Output of a DFT surrogate for known or invented materials (not first-principles results)

We ran ML-DFT-r2SCAN on a Nb₃Mo electrode on ZrO₂, with 4.5 O/nm² at the interface (remark: a learned potential made the glass) and found that its ideal work of separation with unrelaxed surfaces is 3.44 J/m^2.
We ran ML-DFT-r2SCAN on the (100) face of NaInSi₂ in P2₁2₁2₁ and found that its valence band maximum below the vacuum level is 3.50 eV.
We ran ML-r²SCAN+U on the (013) face of Co₂FeO₄ in Imma (from the bulk band edges) and found that its valence band maximum below the vacuum level is 5.32 eV.
We ran ML-DFT-r2SCAN on Ba₇Th₂Ti₅Si₃O₂₇ in C2/c (at T = 300 K) and found that its κ_lat without phonon-isotope scattering is 1.69 W/(m·K).
We ran ML-DFT-r2SCAN on a dilute V solute in Al in Fm-3m and found that its solution energy referenced to the solute's elemental chemical potential is -0.74 eV.
When vacancy-mediated aluminum self-diffusion in Al₅C₃N in P6₃mc (ion charge: 3, path: the easiest) is calculated with ML-HSE06 on a learned potential's paths, the migration barrier is 1.42 eV.
We ran ML-r²SCAN+U on VOF₂ in P1 and found that its shear elastic modulus is 38.6 GPa.
We ran ML-DFT-r2SCAN on Sc₄Zr₃O₁₂ in P-1 and found that its high-frequency dielectric constant is 4.61.
We ran ML-r²SCAN+rVV10 with HSE06 band edges on ZnAl₂Se₄(001) [I-4] deposited on BN(0001) [P6₃/mmc] and found that its valence band offset ΔE_v (positive if lower in the substrate) is 0.83 eV.
We ran ML-DFT-r2SCAN on the (111) surface of CaLaMgNbO6 in Pc and found that its E_surf is 1.34 J/m^2.
When YMo₂SiN in Cmcm is calculated with ML-DFT-r2SCAN, the shear elastic modulus is 90 GPa.
We ran ML-r²SCAN with hybrid band edges on Hf₀.₈Dy₀.₂O₁.₉/GaN (remark: a learned potential made the glass; this method failed a lab check; 4f levels left out) and found that its conduction band offset (insulator relative to the semiconductor) is 1.82 eV.